Estimates, from a fitted model

ML-estimated Poisson's ratio:
Ce2GeTeO4: 0.30
NaO4VZn (No. 227): 0.30
B3H16Li3O2: 0.28
ClH9N3P (No. 14): 0.29
Ca3Fe2O21P6: 0.26
C3SnZr4: 0.22
V0.3Au0.7: 0.36
B3K2S13Yb5: 0.27
LaAl0.6Ni4.4: 0.31
Ti3NO2: 0.27
F6FeK3: 0.30
EuCu2Si0.62Ge1.38: 0.27